# Values estimated by a neural network for possibly hypothetical materials (not calculations)

crystal, space group, functional, remark, top zone-centre optical mode [1/cm]
CeCr₂As₄O₁₆, #4, ML-r2SCAN+U, without LO-TO splitting, 960
ScAsTe, Pnma, ML-r2SCAN+rVV10, without LO-TO splitting, 260
Cu2MnPdO4, I-42m, ML-r²SCAN, without LO-TO splitting, 627
CaC₂O₄N₄H₆, #14, ML-r2SCAN+rVV10, without LO-TO splitting, 3620
CdInSbTe, #31, ML-HSE06, without LO-TO splitting, 182
Na₃Li₂Al₃Ti₄O₁₂, #2, ML-r2SCAN+U, without LO-TO splitting, 734
tricalcium diborate, #15, ML-r²SCAN, without LO-TO splitting, 1325
HfAuP₃, #12, ML-r²SCAN, without LO-TO splitting, 456
disodium sulfide, #18, ML-r2SCAN+rVV10, without LO-TO splitting, 272
CdGeP₂PdO₁₀, #12, ML-r2SCAN+rVV10, without LO-TO splitting, 1115
Na4Ti5O12, C2/m, ML-r²SCAN, without LO-TO splitting, 880
MnHfTi₄O₁₂, #65, ML-r2SCAN+U, without LO-TO splitting, 828
BaSr₃LiBiN₂, #123, ML-r2SCAN+rVV10, without LO-TO splitting, 470
cesium hexafluorobismuthate, #148, ML-r²SCAN, without LO-TO splitting, 561
B4Te3Se3, Cm, ML-r2SCAN+rVV10, without LO-TO splitting, 791
Sc3O4F, Fmm2, ML-r²SCAN, without LO-TO splitting, 674
Ba3Ga2N4, C2/c, ML-r²SCAN, without LO-TO splitting, 608
Be3Si5Se3S10, C2, ML-r²SCAN, without LO-TO splitting, 623
magnesium peroxide, #58, ML-r²SCAN, without LO-TO splitting, 931
aluminium telluride, #9, ML-r²SCAN, without LO-TO splitting, 361
K₂Ti₃O₆(O₂), #2, ML-HSE06, without LO-TO splitting, 972
Li₄Mn₃O₈, #15, ML-r2SCAN+U, without LO-TO splitting, 698
Ga3(PO4)2·8H2O, C2/m, ML-r2SCAN+U+rVV10, without LO-TO splitting, 3775
BiCu2S3, Fdd2, ML-r²SCAN, without LO-TO splitting, 323
Rb₃TiF₇, #160, ML-r²SCAN, without LO-TO splitting, 616
diiron arsenide, #129, ML-r²SCAN, without LO-TO splitting, 282
AgCrO2F2, P21/m, ML-r2SCAN+U, without LO-TO splitting, 821
RaLuO₃, #146, ML-r²SCAN, without LO-TO splitting, 667
LiNaReH9, Pnma, ML-r²SCAN, without LO-TO splitting, 2167
MgZn₃S₄, #26, ML-r²SCAN, without LO-TO splitting, 371
CuMgAs2O7, P-1, ML-r²SCAN, without LO-TO splitting, 931
ZnFeIn₂Ga₂O₇N, #8, ML-r2SCAN+U, without LO-TO splitting, 736